Estimates, from a fitted model

Columns: ML-estimated work function [electron volts]; ML-estimated Debye temperature Θ_D [kelvins]
MgPdO₂, 5.04 515
Ca₆Zn₃Sn₃Se₇S₅, 4.37 264
Fe₃Te₄, 4.86 191
Co₀.₄Ni₀.₆S₀.₈₉, 5.30 369
Ca₀.₉₅La₀.₀₅, 2.83 226
Hf0.98Ba0.02Se2, 5.30 189
Ga₀.₆Al₀.₄GeTe, 4.80 214
RhAsS₄, 5.19 279